A fitted model's guesses for known or invented materials:

amorphous Al42K28Si26Sr4 oxide was studied in ML-r²SCAN+rVV10 (remark: a learned potential made the glass), where its mass density equals 2.50 g/cm³.